These calculated values have been blurred a little, so none is exact

approximate r2SCAN run on 4H-SiC, vacancy-mediated B_Si (V_Si partner) [-2], unpaired electrons: 3 finished: activation energy for migration (within the (0 0 1) plane) = 3.37 eV
approximate HSE06 run on Hf0.5Zr0.5O2 in hafnia's polar orthorhombic form, with Hf and Zr in alternate (001) planes, La on Hf's site next to La on Hf's site (remark: the host may rearrange around La_Hf–La_Hf(+2); La_Hf–La_Hf can rearrange into a lower defect; the host may rearrange around La_Hf(+2)) finished: complex binding energy with E_F at the host's own trapped hole's level = 0.28 eV
approximate HSE06 run on bixbyite In2O3, complex of Ge occupying one In site and the Zn-on-In substitution at nearest-neighbour separation finished: binding energy (positive if they attract) (Ge_In(+1) + Zn_In(-1) → Ge_In–Zn_In(0)) = 0.44 eV
approximate r2SCAN run on HfO2 (Pca21), migration of interstitial Fe, polar orthorhombic, charge 0, unpaired electrons: 2 finished: hopping barrier for long-range diffusion (along [0 0 1]) = 1.23 eV
approximate HSE06 run on β-Ga2O3, Zr_Ga substitution next to Zr in place of one Ga atom finished: complex binding energy with E_F at the conduction band's bottom = -0.34 eV
approximate HSE06 run on α-Al2O3, C on Al's site next to interstitial O (remark: C_Al–O_i(-7) is lower with its parts further apart; the host may rearrange around C_Al–O_i(-7); some electrons of C_Al–O_i(-7) may be the host's own; C_Al–O_i(-7) may not be converged; the host may rearrange around C_Al(-3)) finished: binding energy of the -7 complex = 0.51 eV
approximate HSE06 run on diamond, nearest-neighbor pair of P replacing a C atom and substitutional B on the C sublattice finished: binding energy (positive if they attract) (between neutral defects) = 5.53 eV
approximate HSE06 run on InGaZnO4 (P2/m), 1NN complex of a single In vacancy with the Al_Zn substitutional defect, an ordered alloy (remark: Al_Zn–v_In can rearrange into a lower defect) finished: distance of the -1/-2 level below the conduction band = 1.66 eV
approximate HSE06 run on wurtzite GaN, single Fe atom replacing Ga as a nearest neighbour of a vacancy left by a missing N atom finished: binding energy for E_F pinned at the valence band's top = 0.13 eV